Task: estimate the ML-HSE06 result for C6EuOsBr12 (P-1).
Answer: estimated band-gap energy 1.46 eV

Task: estimate the ML-r²SCAN result for the tetragonal AgPb4O4Cl (100) surface (P4/n, #85).
Answer: E_surf 0.25 J m-2

Task: estimate the ML-r²SCAN result for the (100) surface of TbGaF4 (Cm) (remark: 4f levels left out).
Answer: valence band maximum below the vacuum level 5.95 eV

Q: What does ML-r²SCAN give for amorphous Hf43Ti30Ta27 oxide (remark: a learned potential made the glass)?
A: The ε(0) is 21.1.

Task: estimate the ML model of a dielectric-dependent hybrid+SOC result for β-Al1.5Ga0.5O3/β-Al0.25In0.25Ga1.5O3 on β-Sc2O3(001) (remark: this method failed a lab check).
Answer: conduction band step from β-Al1.5Ga0.5O3 to β-Al0.25In0.25Ga1.5O3 -1.28 eV

Task: estimate the ML-r²SCAN result for tetragonal CaPt2Zn4 (P42/mnm, #136).
Answer: estimated band-gap energy 0.00 eV

Q: What does ML-HSE06 give for monoclinic LiYBi (P21/m, #11)?
A: The estimated band-gap energy is 0.00 eV.

Task: estimate the ML-PBE0 result for a neutral O vacancy in Mg(OH)2 (Fd-3m) (O-rich).
Answer: E_form 4.22 eV

Task: estimate the ML-HSE06+SOC result for the AlAs0.8125P0.1875/gallium phosphide heterojunction (substrate: In0.125Ga0.875As(001)) (remark: this method failed a lab check).
Answer: valence band step from GaP to AlAs0.8125P0.1875 -0.38 eV

Task: estimate the ML-r²SCAN result for Al/Fe site exchange in hexagonal Y6FeAl2 (P-62m, #189) (charge: 0).
Answer: formation energy of a close antisite pair 0.32 eV

Q: What does ML-r²SCAN give for the a-SiO2/a-HfO2 heterostructure with a ternary oxide interlayer of 75 cation% Tb and 25 cation% La (remark: a learned potential made the glass; this method failed a lab check; the HfO2 is largely crystalline)?
A: The change in threshold voltage is -0.477 V.

Q: What does ML-r²SCAN+rVV10 give for La2MgSnTe6 (P21/c)?
A: The E_form is -1.18 eV per atom.

Q: What does ML-HSE06 give for triclinic SrLi3Bi3Se4S3 (P-1, #2)?
A: The E_form is -1.00 eV per atom.

Task: estimate the ML-HSE06 result for P substituting for Se (P_Se) in rhombohedral GaSe (R3m, #160) (remark: further charges may be stable).
Answer: ε(0/1-) − Ev 0.08 eV

Task: estimate the ML-HSE06 result for the (01-11) surface of Ca3In2PoPbS7 (P-3m1) (from the bulk band edges).
Answer: valence band maximum below the vacuum level 4.86 eV

Task: estimate the ML-PBEsol result for the orthorhombic PdGa (111) surface (Pnma, #62).
Answer: electron work function 4.49 eV